| formula | space group | system | theory | remark | result |
|---|---|---|---|---|---|
| YF3 | P63/m | Eu on Y's site, in the growth that favours it most | ML-r²SCAN with HSE06 band edges | further charges may be stable | defect formation energy with E_F halfway between the VBM and CBM 0.04 eV |
| As2 O9 Zn4 | P21/c, monoclinic | substitutional sulfur impurity at the oxygen site (SO), at the chemical potential limit most favorable to the defect | ML-r²SCAN with HSE06 band edges | further charges may be stable | defect formation energy with E_F halfway between the VBM and CBM 1.91 eV |
| Cd1 In1 P1 S1 | R3m, rhombohedral | substitutional nickel impurity at the indium site (NiIn) | an ML model of the study of a defect (r²SCAN+rVV10, against HSE06's band edges) | further charges may be stable | ΔE_f of the defect at midgap under optimal growth conditions for its formation 2.08 eV |
| F1 Nb1 O3 Sn1 | Pna21, orthorhombic | substitutional nitrogen impurity at the oxygen site (NO) | an ML model of the study of a defect (r²SCAN, against HSE06's band edges, with one trapped carrier's self-interaction removed) | further charges may be stable | ΔE_f of the defect at midgap under optimal growth conditions for its formation 1.68 eV |
| alpha-HfMo2O8 | - | substitutional chlorine impurity at the oxygen site (ClO), at the chemical potential limit most favorable to the defect | ML-r²SCAN+rVV10 with HSE06 band edges | further charges may be stable | defect formation energy with E_F halfway between the VBM and CBM 0.18 eV |
| Lu2ZnO4 | P-31m | Lu on Zn's site, in the growth that favours it most | ML-r²SCAN with HSE06 band edges | further charges may be stable | defect formation energy with E_F halfway between the VBM and CBM 0.64 eV |
| ordered CuIn0.5Al0.5Te2 | I-4, tetragonal | substitutional silver impurity at the copper site (AgCu) | an ML model of the study of a defect (r²SCAN+rVV10, against HSE06's band edges) | further charges may be stable | ΔE_f of the defect at midgap under optimal growth conditions for its formation 0.10 eV |
| Ag1 F6 Rh1 Sr1 | P-31c, trigonal | substitutional tellurium impurity at the fluorine site (TeF), at the chemical potential limit most favorable to the defect | ML-r²SCAN with HSE06 band edges | further charges may be stable | defect formation energy with E_F halfway between the VBM and CBM 3.23 eV |
| Nb1 O4 Tl3 | Pmn21, orthorhombic | substitutional nitrogen impurity at the oxygen site (NO) | an ML model of the study of a defect (r²SCAN+rVV10, against HSE06's band edges, with one trapped carrier's self-interaction removed) | further charges may be stable | ΔE_f of the defect at midgap under optimal growth conditions for its formation 2.96 eV |
| Hg1 Te3 Tl1 Y1 | C2/m, monoclinic | antisite thallium on the tellurium sublattice (TlTe), at the chemical potential limit most favorable to the defect | ML-r²SCAN+rVV10 with HSE06 band edges | further charges may be stable | defect formation energy with E_F halfway between the VBM and CBM 1.58 eV |
| Se5 Te1 | C2, monoclinic | substitutional bromine impurity at the selenium site (BrSe), at the chemical potential limit most favorable to the defect | ML-r²SCAN+rVV10 with HSE06 band edges | further charges may be stable | defect formation energy with E_F halfway between the VBM and CBM 1.60 eV |
| Be1 Hg2 S4 Zn1 | I-42m, tetragonal | substitutional aluminum impurity at the beryllium site (AlBe), at the chemical potential limit most favorable to the defect | ML-r²SCAN with HSE06 band edges | further charges may be stable | defect formation energy with E_F halfway between the VBM and CBM -0.37 eV |
| CaSn3O4 | P-62c | interstitial Ga | an ML model of the study of a defect (r²SCAN, against HSE06's band edges) | further charges may be stable | ΔE_f of the defect at midgap under optimal growth conditions for its formation 3.02 eV |
| Al1 Cu1 Mg2 Te4 | I-4, tetragonal | hydrogen at an interstitial site (H(i)) | an ML model of the study of a defect (r²SCAN+rVV10, against HSE06's band edges) | further charges may be stable | ΔE_f of the defect at midgap under optimal growth conditions for its formation 1.51 eV |
| As1 Ga1 O4 | P1, triclinic | substitutional holmium impurity at the gallium site (HoGa) | an ML model of the study of a defect (r²SCAN, against HSE06's band edges) | further charges may be stable | ΔE_f of the defect at midgap under optimal growth conditions for its formation 1.79 eV |
| Cu6Zn3Sn3Te4S8 | Cm | Te vacancy, in the growth that favours it most | ML-r²SCAN with HSE06 band edges | further charges may be stable | defect formation energy with E_F halfway between the VBM and CBM 1.06 eV |
| Ba1 In2 Se4 | Fddd, orthorhombic | indium vacancy (VIn), at the chemical potential limit most favorable to the defect | ML-r²SCAN+rVV10 with HSE06 band edges | further charges may be stable | defect formation energy with E_F halfway between the VBM and CBM 1.90 eV |
| Rb2Se | Pnma | Cl on Se's site | an ML model of the study of a defect (r²SCAN, against HSE06's band edges) | further charges may be stable | ΔE_f of the defect at midgap under optimal growth conditions for its formation -0.42 eV |
| B6 Ir1 O18 Sr6 Y1 | R-3, rhombohedral | iridium vacancy (VIr), at the chemical potential limit most favorable to the defect | ML-r²SCAN with HSE06 band edges | further charges may be stable | defect formation energy with E_F halfway between the VBM and CBM -0.27 eV |
| K3InBi2 | Ibam | K vacancy, in the growth that favours it most | ML-r²SCAN+rVV10 with HSE06 band edges | further charges may be stable | defect formation energy with E_F halfway between the VBM and CBM 0.76 eV |
| Ce1 O4 Rb2 Se1 Zn2 | Cmcm, orthorhombic | selenium vacancy (VSe) | an ML model of the study of a defect (r²SCAN, against HSE06's band edges) | further charges may be stable | ΔE_f of the defect at midgap under optimal growth conditions for its formation 1.09 eV |
| ordered Sr0.5Ca1.5Ge | Pmc21, orthorhombic | substitutional gallium impurity at the germanium site (GaGe), at the chemical potential limit most favorable to the defect | ML-r²SCAN with HSE06 band edges | further charges may be stable | defect formation energy with E_F halfway between the VBM and CBM 0.33 eV |
| K3 O6 Os1 Rb2 | C2/m, monoclinic | oxygen vacancy (VO), at the chemical potential limit most favorable to the defect | ML-r²SCAN with HSE06 band edges | further charges may be stable | defect formation energy with E_F halfway between the VBM and CBM 0.69 eV |
| Zn8Si8BiSb3As12 | C2 | interstitial P | an ML model of the study of a defect (r²SCAN, against HSE06's band edges) | further charges may be stable | ΔE_f of the defect at midgap under optimal growth conditions for its formation 2.72 eV |